crystal; space group; system; theory; defect formation energy without geometry optimisation [eV]
tetragonal Ti₂CoIn; P4/mmm, tetragonal; neutral cobalt vacancy (V_Co), cobalt-rich environment; ML-r2SCAN; 1.85
triclinic Cs₄La₃YSe₈; P-1, triclinic; neutral cesium vacancy (V_Cs), cesium-rich environment; ML-r2SCAN; 3.58